Estimates, from a fitted model

# ML-estimated second-order elastic constant C12 [GPa]; ML-estimated Debye temperature [K]
CPd (Fm$\bar{3}$m, No. 225) is 160 341
Ca$_{0.6}$Sr$_{0.4}$MgC$_{2}$O$_{6}$ is 80 528
NbN$_{0.9205}$O$_{0.0485}$ is 130 443
Pd$_{0.34}$Au$_{0.66}$ intermetallic is 160 206
LaCr$_{2}$Al$_{10}$ intermetallic is 47 476
V$_{0.94}$O$_{0.96}$N$_{0.04}$ is 110 608
Mg$_{3}$Ga$_{2}$Si$_{3}$O$_{12}$ is 110 696
Cs3NdF6 is 18 177
PbMg$_{0.16}$Nb$_{0.84}$O$_{3}$ (lead magnesium niobium oxide) is 70 318